{"formula": "Pd4Ag3LaO12", "sg": "R-3m, rhombohedral", "xc": "ML-HSE06", "predicted band gap E_g [eV]": 0.00}
{"formula": "Li2I3", "sg": "C2/m, monoclinic", "xc": "ML-G0W0 with spin-orbit coupling", "predicted band gap E_g [eV]": 3.13}
{"formula": "PtSr2O4", "sg": "I4_1/acd, tetragonal", "xc": "ML-HSE06", "predicted band gap E_g [eV]": 1.71}
{"formula": "As3Pb3BrCl2O6", "sg": "P2_12_12_1, orthorhombic", "xc": "ML-DD-r²SCANH with spin-orbit coupling", "predicted band gap E_g [eV]": 4.83}
{"formula": "BPO3", "sg": "P-3m1", "xc": "ML-HSE06", "predicted band gap E_g [eV]": 5.44}
{"formula": "ScHoSr2O6", "sg": "P2_1/c, monoclinic", "xc": "ML-HSE06", "remark": "4f levels left out", "predicted band gap E_g [eV]": 1.44}
{"formula": "RbCuO2", "sg": "P21/c", "xc": "ML-HSE06", "predicted band gap E_g [eV]": 2.80}
{"formula": "TiMnBr6", "sg": "P-31c, trigonal", "xc": "ML-HSE06", "predicted band gap E_g [eV]": 2.33}
{"formula": "K3Sn2P3Rh2F32", "sg": "R-3", "xc": "ML-HSE06", "predicted band gap E_g [eV]": 4.03}
{"formula": "BeCaSbI7", "sg": "C2/m, monoclinic", "xc": "ML-HSE06", "predicted band gap E_g [eV]": 2.91}
{"formula": "Cs6PbI8", "sg": "R-3", "xc": "ML-HSE06", "predicted band gap E_g [eV]": 4.29}
{"formula": "Sb16Ge15MoO56", "sg": "P-1", "xc": "ML-HSE06", "predicted band gap E_g [eV]": 1.90}
{"formula": "MgY2O2Se2", "sg": "R-3m, rhombohedral", "xc": "ML-HSE06", "predicted band gap E_g [eV]": 3.39}
{"formula": "TaNb3V4O20", "sg": "Pm", "xc": "ML-DD-RSH-CAM with spin-orbit coupling", "predicted band gap E_g [eV]": 4.32}
{"formula": "C19H13ClN2", "sg": "P-1, triclinic", "xc": "ML-HSE06", "predicted band gap E_g [eV]": 3.12}
{"formula": "Ag16Zn8TiSi7Se32", "sg": "I-4", "xc": "ML-HSE06 with spin-orbit coupling", "predicted band gap E_g [eV]": 1.82}
{"formula": "Mg2Si3Br10Cl2", "sg": "P-3m1, trigonal", "xc": "ML-HSE06", "predicted band gap E_g [eV]": 4.36}
{"formula": "In8Te3Se16S", "sg": "I4/m", "xc": "ML-HSE06", "predicted band gap E_g [eV]": 2.04}
{"formula": "TiFe2Rh2", "sg": "P-3m1", "xc": "ML-HSE06", "predicted band gap E_g [eV]": 0.00}
{"formula": "scandium(III) telluride", "sg": "P2_1/m, monoclinic", "xc": "ML-G0W0 with spin-orbit coupling", "predicted band gap E_g [eV]": 1.03}
{"formula": "ordered CdTe0.5Se0.5", "sg": "I-42d, tetragonal", "xc": "ML-GW (G0W0@r²SCAN)", "predicted band gap E_g [eV]": 1.66}
{"formula": "HgLaCsTe3", "sg": "Cmcm, orthorhombic", "xc": "ML-HSE06", "predicted band gap E_g [eV]": 1.76}
{"formula": "silicon diarsenide", "sg": "Pbam, orthorhombic", "xc": "ML-HSE06", "predicted band gap E_g [eV]": 1.56}
{"formula": "Ca2NiF6", "sg": "P42/mnm", "xc": "ML-HSE06", "predicted band gap E_g [eV]": 6.67}